Estimates for ideal, clean interfaces

Compound; Method; Work of separation per unit area [J m⁻²]
F-43m LiZnP(110) on P-4m2 AlGaAs2(100) [zincblende (110)]; ML-estimated r2SCAN+rVV10; 1.73